Machine-learned estimates follow: all values approximate what the named method would give, and none is a calculation or measurement. Some random noise has been added.

Our ML-r2SCAN+rVV10 estimate of the relaxed work of separation for the Ru(0001)-on-B-terminated HfB2(0001) interface carrying Cl impurities at 5.0e14 cm⁻² (remark: this method has passed no lab check, and failed one on pairs that react) is 0.6 J m⁻².
The ML-DFT-r2SCAN prediction for the work of separation of the Ag(111)/RuO2(101) stack with 0.54 ML of B between the layers (remark: not checked against measurements) is 0.5 J m⁻².
In ML-r2SCAN+rVV10, the relaxed separation work (lower of the values for leaving the impurity on the film or on the substrate) associated with the Pt(111)/YOF(0001) interface after the addition of B at a dose of 1.3e15 cm^-2 (remark: this method failed a lab check: a work of adhesion's change between two substrates) is about 0.6 J m⁻².
The ML-DFT-r2SCAN result for the work of separation of a film of Os(0001) on Pd2Si(11-21) with 1/2 ML of H at the interface (remark: not checked against measurements) is 2.3 J m⁻².
According to ML-DFT-r2SCAN, the relaxed work of separation (impurity left on the energetically preferred surface) for the Ag(111)/NiSi2(111) boundary decorated with F at 14.0 atoms per nm² (remark: not checked against measurements) equals 0.0 J m⁻².
[ML-DFT-r2SCAN] The relaxed film-substrate work of separation for Rh(001) on ScPO4(100) with 10.5 Cl atoms per square nanometre where the two meet (remark: not checked against measurements) is 0.1 J m⁻².
The ML-DFT-r2SCAN data give the relaxed work of separation (impurity left on the energetically preferred surface) for Au(001) in contact with Ta2B(101) across an interface containing Al at a coverage of 1/4 ML (remark: not checked against measurements) as about 2.8 J m⁻².
The ML-DFT-r2SCAN relaxed adhesion energy (work per area to split the interface, minimized over which surface keeps the impurity) for Cu(001) bonded to NbC(110) with an amount of B equivalent to 0.61 ML in between (remark: not checked against measurements) is about 2.46 J m⁻².
Within ML-DFT-r2SCAN, the work of separation (relaxed separated slabs minus the joined interface, per unit area, with the impurity on its preferred side) for a layer of In(101) on a substrate of RuO2(110) with an amount of B equivalent to 1.10 ML sandwiched between them (remark: not checked against measurements) comes to about 0.8 J m⁻².
The work of separation (relaxed, with the impurity staying on whichever surface gives the lower energy) for an interface holding 5.3 atoms of H per square nanometre between Al(001) and C49-type TiSi2(001) (remark: this method has passed no lab check, and failed one on pairs that react), according to ML-r2SCAN+rVV10, is 1.77 J m⁻².
The ML-DFT-r2SCAN value of the work of separation (relaxed separated slabs minus the joined interface, per unit area, with the impurity on its preferred side) for the Pb(111)/Nb-terminated NbB2(0001) junction incorporating N at 1 monolayer coverage (remark: not checked against measurements) is 0.72 J m⁻².
For the TiAl(101)/baddeleyite-type HfO2(-111) junction incorporating 13.7 atoms of N per square nanometre (remark: not checked against measurements), the relaxed separation work at the ML-DFT-r2SCAN level of theory is 1.2 J m⁻².
The ML-r2SCAN+rVV10 value of the relaxed separation energy per unit area for a layer of AgMg(110) on a substrate of Mg-terminated MgB2(0001) with a sheet density of 1.3e15 O atoms per cm² sandwiched between them (remark: this method has passed no lab check, and failed one on pairs that react) is 3.54 J m⁻².
Within the ML-r2SCAN+rVV10 approximation, the relaxed film-substrate work of separation for Cu(001)/NiSi(011) with 0.75 ML of B between film and substrate (remark: this method has passed no lab check, and failed one on pairs that react) takes the value 2.9 J m⁻².
